Q: What does ML-HSE06+SOC give for an AlP0.5625As0.4375/Ge0.3125Si0.6875 heterostructure grown on Si0.59375Ge0.40625(001) (remark: this method failed a lab check)?
A: The hole barrier from the first layer into the second is -0.8 eV.

Q: What does ML-HSE06+SOC give for an AlSb0.5P0.5/InP heterostructure grown on InP(001) (remark: this method failed a lab check)?
A: The hole barrier from the first layer into the second is 0.4 eV.

Q: What does ML-HSE06+SOC give for a Si/Ge0.53125Si0.46875 heterostructure grown on Si0.5Ge0.5(001) (remark: this method failed a lab check)?
A: The hole barrier from the first layer into the second is -0.3 eV.

Task: estimate the ML-HSE06+SOC result for an Al0.25Ga0.75As0.875Sb0.125/AlSb0.25As0.75 heterostructure grown on GaAs(001) (remark: this method failed a lab check).
Answer: hole barrier from the first layer into the second 0.2 eV